Rough figures, taken from calculations and perturbed at random

Crystal & Symmetry & System & Functional & Remark & Thermodynamic +1/0 level above the valence band [eV] \\
\hline
monoclinic HfO2 & P21/c & first-neighbour pair formed by Y on the Hf sublattice and the Lu_Hf substitutional defect & approximate HSE06 & the host may rearrange around Lu_Hf–Y_Hf(+1) & -0.09 \\